{"compound": "In0.5Ga0.5As0.5Sb0.5/In0.1875Al0.8125As0.625Sb0.375 heterostructure, strained to GaSb (001)", "method": "ML-HSE06 + SOC", "remark": "this method failed a lab check", "barrier height for electrons going from In0.5Ga0.5As0.5Sb0.5 to In0.1875Al0.8125As0.625Sb0.375 [eV]": 0.72}